Please note that all values here are machine-learned estimates of the indicated method's results, not actual calculations or measurements. Some random noise has been added.

Turning to substitutional Ge on the Zr site paired with Bi substituting for O at nearest-neighbour distance in zircon, ZrSiO4 (remark: all defects neutral), the ML-predicted HSE06 defect-pair binding energy amounts to about 3.1 eV.
If ML-predicted r2SCAN is used for the H interstitial where Os (hcp) meets Si(110) (remark: an idealized interface), the resulting interface segregation energy (referenced to the dopant inside the semiconductor, negative if the best interface site attracts it) is -1.2 eV.
The ML-predicted r2SCAN+rVV10 value of the interfacial work of separation (both surfaces relaxed, impurity retained by the one that binds it more strongly) for the Ru(0001)/tungsten carbide-type TaN(10-10) boundary decorated with 7.1 atoms of O per square nanometre (remark: this method has passed no lab check, and failed one on pairs that react) is about 1.3 J/m2.
The neutral-pair binding energy that ML-predicted HSE06 assigns to the Fe interstitial adjacent to a single Cu atom replacing Si in Si is 1.8 eV.
For a film of Pd(111) on ζ-Fe2N-type Mo2C(101) with 4.7 Cr atoms per square nanometre at the interface (remark: not checked against measurements), the ML-predicted r2SCAN work of separation after relaxation is 3.8 J/m².
For the W_i defect added to the BiV complex in Ge (remark: all defects neutral), ML-predicted HSE06 gives the incremental interstitial binding energy as 2.63 eV.
This section concerns Li substituting for Si next to the F-on-Si substitution in SiGe (F-43m), whose neutral-pair binding energy (positive when the pair is more stable than its separate neutral parts) in ML-predicted HSE06 is 1.7 eV.
Turning to an interstitial vanadium atom adjacent to an interstitial Na atom in Ga2O3 (C2/m) (remark: all defects neutral), the ML-predicted HSE06 defect-defect binding energy amounts to about 0.77 eV.
What does ML-predicted HSE06 give for the defect binding energy (pair and separate parts all uncharged, positive means bound) of the nearest-neighbour pair of a single Cl atom replacing N and one Pt atom in place of a host Al atom in wurtzite AlN? about 2.67 eV.
This section concerns Ru at an interstitial site and the Li interstitial side by side in germanium (remark: all defects neutral), whose defect-pair binding energy in ML-predicted HSE06 is 1.1 eV.
The ML-predicted r2SCAN prediction for the segregation energy (final minus initial energy as the dopant leaves the semiconductor interior for the best interface site) of Al on the Si sublattice at the junction of V3Ge and Si(111) (remark: an idealized interface) is -1.36 eV.
In the case of the N_i defect at an interface site in the amorphous Nb2O5/Si(001) stack (remark: an idealized interface; a learned potential made the glass), the dopant segregation energy (positive if the dopant prefers the semiconductor interior to every interface site) from ML-predicted r2SCAN is -1.1 eV.
If you need the defect-pair binding energy for one Sc atom in place of a host Si atom directly beside an interstitial Cl atom in silicon (remark: all defects neutral), ML-predicted HSE06 gives 2.5 eV.
The ML-predicted HSE06 functional places the total complex binding energy (summed formation energies of the neutral constituents minus that of the neutral cluster) for a vacancy decorated with one Ge and two Mg on adjacent substitutional sites in Si at 4.7 eV.
In the ML-predicted HSE06 description of the centre in Y2O3 (Ia-3) resulting from the capture of a single F interstitial by a vacant Y site (remark: all defects neutral), the binding energy is 0.4 eV.
Q: What is the ML-predicted r2SCAN bulk-to-interface transfer energy (dopant energy at the best interface site minus that in the semiconductor) for an interface between Ni3Ge and Ge(110) containing C on the Ge sublattice (remark: an idealized interface)? A: -0.8 eV.
The predicted neutral-pair binding energy (positive when the pair is more stable than its separate neutral parts) for S occupying one O site directly beside interstitial Ta in zircon, ZrSiO4, using ML-predicted HSE06, is 0.5 eV.
